These calculated values have been blurred a little, so none is exact

## monoclinic hafnium oxide, pair made of interstitial O and substitutional Si on the Hf site
approximate HSE06 results
binding energy for (Si_Hf–O_i)^× from Si_Hf^× + O_i^× (> 0 is attractive): 0.77 eV

## hexagonal gallium nitride, pair made of an interstitial Be atom and substitutional Li on the Ga site
approximate HSE06 results
remark: Li_Ga–Be_i can rearrange into a lower defect
binding energy for E_F at the VBM (> 0 is attractive): 2.63 eV

## Al2O3 in C2/m, Pd migration by the interstitial mechanism, θ-phase, charge 0
approximate HSE06 results
migration energy (E_m) parallel to [0 1 0]: 0.45 eV